Estimates from a network trained on simulations for possibly hypothetical materials (not first-principles results).

ML-DFT-r2SCAN run on germanium(111) covered by ZrAg finished: interfacial energy γ = -0.78 J m⁻²